Estimates, from a fitted model

# ML-estimated lattice constant c [Å]
tetragonal BaCaAsF (P4/nmm, #129) 11.76
Ru0.6Rh0.4 (P63/mmc) 6.55
hexagonal Na0.75Ni0.03Co0.97O2 (P6_3/mmc, #194) 13.34
tetragonal Ho3Co29Si4B10 (P4/nmm, #129) 6.68
tetragonal SmFe0.25Sn0.75SbO0.4F0.6 (P4/nmm, #129) 15.26
trigonal SrCd2Bi2 (P-3m1, #164) 7.61
Mn5Si0.86P0.14B2 (I4/mcm) 11.40
tetragonal SmB2C2 (P4/mbm, #127) 3.517
tetragonal Mg4Ga2Te2Se5 (P4/mbm, #127) 10.15
hexagonal NdHTe (P6_3mc, #186) 6.58
rhombohedral ordered Cd0.25Zn0.75F3Rb (R-3m, #166) 15.15
Fe(SiW)2 (P4/mbm) 4.295
tetragonal SmAuGe3 (I4/mmm, #139) 11.97
tetragonal EuSn0.69Ti0.31O3 (P4mm, #99) 8.86
BFe4Y (P6/mmm) 5.003
rhombohedral FeMnO6SrY (R-3c, #167) 13.04
ZnWN2 (P63/mmc) 11.66
Zn9CoPr2Ge2 (P4/nmm) 7.64
trigonal HoPt4 (P3_112, #151) 6.06
Sr4LaIr3O12 (R-3m) 16.57
rhombohedral LuAl4CoGe2 (R-3m, #166) 26.55
hexagonal Sn12Co5O12 (P6/mmm, #191) 8.22
tetragonal AgHoO7Ta2 (I4_1/acd, #142) 11.71
tetragonal Sc2Rh5SnC2 (P4/mbm, #127) 3.967